Estimates for ideal, clean interfaces

crystal & functional & remark & work of separation [J/m²] \\
\hline
Fm-3m Co2MnGe(110) deposited on Pnma LaRhO3(001) & ML-r²SCAN+rVV10 & this method failed a lab check: work of separation & 3 \\
Fdd2 Sr3P4(100) deposited on Fm-3m CaSe(100) & ML-r²SCAN+rVV10 & - & 0.8 \\